Properties predicted by machine learning for materials that may not exist (not simulated directly):

ML-r²SCAN+rVV10 run on ZrF₃(110) (Pm3̄m) with a SrNb₂O₆(011) (P2₁/c) overlayer (remark: this method failed a lab check) finished: work of separation = 1.3 J/m²
ML-r²SCAN+rVV10 run on AuSn₄(010) (Ccce) with a CaMg₂As₂(0001) (P3̄m1) overlayer (remark: this method failed a lab check) finished: work of separation = 0.8 J/m²
ML-r²SCAN+rVV10 run on CdSe(100) (F4̄3m) with an YPd₃(110) (Pm3̄m) overlayer (remark: this method failed a lab check) finished: work of separation = 2.0 J/m²
ML-r²SCAN+rVV10 run on Nb₂Se(001) (C2/m) with a CoPt(001) (P4/mmm) overlayer (remark: this method failed a lab check) finished: work of separation = 2.4 J/m²
ML-r²SCAN+rVV10 run on SiO₂(101) (I4̄2d) with a KN₃(112) (I4/mcm) overlayer (remark: this method failed a lab check) finished: work of separation = 1.5 J/m²
ML-r²SCAN+rVV10 run on GaAs(110) (F4̄3m) with a Co₂MnGa(110) (Fm3̄m) overlayer (remark: this method failed a lab check) finished: work of separation = 2.4 J/m²
ML-r²SCAN+rVV10 run on Bi₂GeO₅(100) (Cmc2₁) with a SrF₂(110) (Fm3̄m) overlayer (remark: this method failed a lab check) finished: work of separation = 0.7 J/m²
ML-r²SCAN+rVV10 run on BN(110) (F4̄3m) with a Co(0001) (P6₃/mmc) overlayer (remark: this method failed a lab check) finished: work of separation = 2.0 J/m²
ML-r²SCAN+rVV10 run on Al(100) (Fm3̄m) with a Na(111) (Im3̄m) overlayer, fit 2 (remark: this method failed a lab check) finished: work of separation = 1.0 J/m²
ML-r²SCAN+rVV10 run on BeS(110) (F4̄3m) with a Ni₃Ge(100) (Pm3̄m) overlayer (remark: this method failed a lab check) finished: work of separation = 1.9 J/m²
ML-r²SCAN+rVV10 run on Sr₂TiO₄(001) (I4/mmm) with a W(110) (Im3̄m) overlayer (remark: this method failed a lab check) finished: work of separation = 1.4 J/m²
ML-r²SCAN+rVV10 run on NiS(112̄0) (R3m) with a Mo₃Si(111) (Pm3̄n) overlayer (remark: this method failed a lab check) finished: work of separation = 3.7 J/m²